Crystal  Space group  Theory  RI (long-wavelength limit)
HgNF  C2/m  ML-r2SCAN+rVV10 shifted to the HSE06 gap  1.85
IrI2Se  C2/m  ML-r2SCAN+rVV10 shifted to the HSE06 gap  3.08
PbMoO3(SO3)  P-1  ML-r2SCAN shifted to the HSE06 gap  2.08
strontium diiodide  I4/mcm  ML-r2SCAN+rVV10 shifted to the HSE06 gap  2.02